Surrogate-model predictions

| Compound | Functional | Remark | Interfacial work of separation [J/m^2] |
|---|---|---|---|
| Sb<sub>2</sub>S<sub>3</sub>(101) deposited on GaP(110) | ML-r2SCAN+rVV10 | - | 0.77 |
| P-62m Pd2Ge(11-21) on P63/mmc Ti3Al(10-10) | ML-r2SCAN+rVV10 | - | 3.72 |
| Ta<sub>4</sub>N<sub>5</sub>(001) deposited on LaSn<sub>3</sub>(100) | ML-r2SCAN+rVV10 | - | 2.12 |
| β-W(110) deposited on Mo<sub>2</sub>N(001) | ML-r2SCAN+rVV10 | - | 4.24 |
| Nb<sub>2</sub>C(201) deposited on VH<sub>2</sub>(111) | ML-r2SCAN+rVV10 | - | 3.5 |
| La<sub>2</sub>BiO<sub>2</sub>(101) deposited on SrBi<sub>2</sub>O<sub>4</sub>(100) | ML-r2SCAN+rVV10 | this method failed a lab check: work of separation | 0.5 |
| Ta<sub>5</sub>B<sub>6</sub>(010) deposited on TiAl(110) | ML-r2SCAN+rVV10 | - | 4.5 |
| HoTl(100) deposited on Cr<sub>5</sub>B<sub>3</sub>(001) | ML-r2SCAN+rVV10 | - | 4.26 |
| LaCuO<sub>3</sub>(01-12) deposited on AgScSe<sub>2</sub>(10-14) | ML-r2SCAN+rVV10 | this method failed a lab check: work of separation | 1.92 |
| YZn(100) deposited on BaSe(100) | ML-r2SCAN+rVV10 | this method failed a lab check: work of separation | 0.84 |
| CuAl(11-2) deposited on LaGa<sub>2</sub>(10-12) | ML-r2SCAN+rVV10 | - | 2.11 |
| Cr<sub>2</sub>AlC(0001) deposited on CaBr<sub>2</sub>(110) | ML-r2SCAN+rVV10 | this method failed a lab check: work of separation | 0.63 |
| Ag<sub>2</sub>O(110) deposited on LaCuOS(102) | ML-r2SCAN+rVV10 | - | 1.5 |
| Nb<sub>4</sub>O<sub>5</sub>(101) deposited on Pd<sub>3</sub>Te<sub>2</sub>(110) | ML-r2SCAN+rVV10 | - | 2.01 |
| Nb<sub>3</sub>Pt(100) deposited on PrH<sub>2</sub>(110) | ML-r2SCAN+rVV10 | - | 2.42 |
| TaC(100) deposited on Ta<sub>5</sub>B<sub>6</sub>(010) | ML-r2SCAN+rVV10 | - | 5.2 |